1. MoSi₂N₄ monolayer/Ga(010) interface: ML-r2SCAN+rVV10 unrelaxed work of separation 0.25 J/m²
2. Y₂O₂S (space group P3̄m1, no. 164), F_S center: an ML model of the study of a defect (r2SCAN, against HSE06's band edges, with one trapped carrier's self-interaction removed) (remark: further charges may be stable) defect's formation energy in mid-gap, under the growth that favours it -0.64 eV
3. Li2AsNbO6 (space group R3): ML-r2SCAN meta-GGA mean linear thermal expansion at 300 K 13.0 ppm/K
4. BiOI monolayer/Sc(101̄0) interface: ML-r2SCAN+rVV10 unrelaxed work of separation 1.36 J/m²